ML-r²SCAN predicts that orthorhombic La$_{6}$TeO$_{12}$ in Pnnm (temperature: 300) has a mean lattice thermal conductivity with one isotope of each element at 300 K by the Boltzmann equation in r2SCAN of 4 W/(m K).

ML-r²SCAN gives tetragonal Mn$_{5}$Co$_{4}$Ru intermetallic in P4/mmm a shear modulus of 110 GPa.

ML-GGA-PBEsol predicts that tetragonal Sc$_{2}$Ir$_{5}$P$_{2}$ (scandium iridium phosphide) in P4/mmm has a phonon-limited resistivity at 300 K of 34 μΩ cm.

ML-r²SCAN gives the (110) facet of tetragonal Ag$_{6}$(BO$_{4}$)(SO$_{4}$) in I4$_{1}$/amd a surface energy of 0.6 J/m².

ML-r2SCAN+rVV10 with HSE06 band edges predicts that I-4 Cu2ZnGeTe4(001) on R-3m AgInO2(01-12) has a valence offset (film less substrate) of 1.4 eV.

ML-PBE0 gives tetragonal yttrium vanadate in I4$_{1}$/amd a static dielectric constant of 11.

ML-HSE predicts that rhombohedral BiInSe$_{3}$ (bismuth indium selenide) in R3m has a formation energy of -0.5 eV per atom.

ML-r²SCAN gives Ba in W at 550 K a free energy of segregation to grain boundaries of -3.1 eV.

ML-r2SCAN+rVV10 predicts that amorphous Si67Ta28Ti5 oxide (remark: a learned potential made the glass) has a Young's modulus of 68 GPa.

ML-r²SCAN predicts that rhombohedral K$_{2}$Na$_{4}$XeO$_{8}$ in R$\bar{3}$c has a formation energy of -1.0 eV per atom.

ML-r²SCAN gives RbSnF5 in P4/mmm an electron effective mass of 0.7 electron masses.

ML-r2SCAN+rVV10 gives bilayer AgMnAs2Se6 (remark: this method failed a lab check) a work of separation of 0.33 J/m².

ML-r²SCAN predicts that the trigonal MnVCu$_{4}$Pd$_{9}$Au$_{8}$(0001) surface in P3m1 has a work function of 5.0 eV.

ML-r2SCAN with HSE06 band edges predicts that an iridium-for-silicon substitution (Ir$_{\mathrm{Si}}$) in orthorhombic dicalcium silicide in Pnma (remark: further charges may be stable) has a transition level above valence band (0/-1) of 0.5 eV.

ML-HSE06 with spin–orbit coupling gives the junction between Ge$_{0.25}$Si$_{0.75}$ and Ge$_{0.5}$Si$_{0.5}$, coherently strained to (001)-oriented Si (remark: this method failed a lab check) a hole barrier from the first layer into the second of -0.3 eV.

ML-G0W0 with spin-orbit coupling gives orthorhombic Mg$_{2}$TiSnPo$_{4}$Au in Pmmn an estimated band gap of 0.4 eV.

ML-r2SCAN+rVV10 gives the As$_{2}$O$_{3}$ bilayer (remark: this method failed a lab check) a work of separation of 0.28 J/m².

ML-r2SCAN+rVV10 gives amorphous Si56Zr44 oxynitride with 51% N (remark: a learned potential made the glass) a density of 4.1 g/cm³.

ML-r2SCAN+rVV10 predicts that P4/nmm ZrSiS(001) on P6/mmm TiB2(10-12), fit 2 (remark: this method failed a lab check) has a work of separation of 2.0 J/m².

ML-r²SCAN gives tetragonal Ba$_{2}$Ir$_{6}$P$_{5}$ (barium iridium phosphide) in I4/mmm a formation energy of -0.9 eV per atom.

ML-HSE predicts that monoclinic K$_{2}$Er$_{2}$AlSe$_{5}$ (potassium erbium aluminum selenide) in P2$_{1}$ has an electronic permittivity of 5.0.

ML-r²SCAN predicts that amorphous Ge61Zn28W11 oxide (remark: a learned potential made the glass) has a static dielectric constant of 9.

ML-r²SCAN predicts that orthorhombic NaAg$_{2}$F$_{3}$ (sodium silver fluoride) in Pmmn has an electronic permittivity by r2SCAN of 3.2.

ML-r2SCAN+rVV10 with HSE06 band edges predicts that Au(001)/Ca-terminated CaTiO$_{3}$(010) has an electron barrier of 1.9 eV.